Estimated by a model fitted to DFT

Crystal	Functional	Remark	Separation work [J m⁻²]
NaInSe2(11-20) with a Zr(0001) overlayer	ML-predicted r²SCAN+rVV10	this method failed a lab check: work of separation	2.34
MgPd(110) with an Ag3Sn(021) overlayer	ML-predicted r²SCAN+rVV10	-	1.98